{"compound": "Y₄IrGa", "space_group": "F4̄3m", "system": "point defect v_Ir (q = 0), Ir-rich", "method": "ML-r2SCAN meta-GGA", "formation energy before geometry optimization [eV]": 3.06}
{"compound": "WFe₂Ag", "space_group": "Cmcm", "method": "ML-r2SCAN meta-GGA", "max. atomic-sphere spin moment ms [μ_B]": 2.39}
{"compound": "CaCe₂S₄", "space_group": "I4̄2d", "method": "ML-r2SCAN meta-GGA", "Debye temperature from the mean phonon frequency [K]": 336}
{"compound": "Fe(HSO₄)(SO₄)", "space_group": "P1", "method": "ML-r²SCAN+U", "estimated smallest direct band-gap energy Eg,dir [eV]": 2.52}
{"compound": "SrIn₆Al₂", "space_group": "P2₁/m", "method": "ML-r2SCAN meta-GGA", "reflectance at 650 nm [%]": 78.4}
{"compound": "Ba₄HfTiSe₄S₄", "space_group": "P2₁", "method": "ML-r2SCAN meta-GGA", "mdh* [m₀]": 1.51}
{"compound": "BaSi₆O₈(010) surface", "space_group": "Imm2", "system": "from the bulk band edges", "method": "ML-HSE06 hybrid DFT", "electron affinity (EA) [eV]": 2.28}
{"compound": "Ti₃CoAg₂", "space_group": "P4/mmm", "method": "ML-r2SCAN meta-GGA", "width of the photon-energy range with hyperbolic dispersion [eV]": 0.000}
{"compound": "C₁₁H₁₇N₅S₂", "space_group": "P2₁", "method": "ML-r²SCAN+rVV10 shifted to the HSE06 gap", "photovoltaic efficiency limit of a 0.5 μm film from direct optical transitions [%]": 0.3}
{"compound": "C12H11VBrN3O", "space_group": "P-1", "method": "ML-r²SCAN+rVV10 shifted to the HSE06 gap", "photovoltaic efficiency limit of a 0.5 μm film from direct optical transitions [%]": 5.1}
{"compound": "WMo₃S₈", "space_group": "P6̄m2", "method": "ML-r²SCAN+rVV10", "crystallographic density Dx [g/cc]": 5.56}
{"compound": "Hf₂Ge (211) (I4/mcm) on a Ca₂Ge (011) (Pnma) substrate, coincidence cell 2", "method": "ML-r²SCAN+rVV10 with HSE06 band edges", "remark": "this method failed a lab check", "p-type barrier height [eV]": 0.26}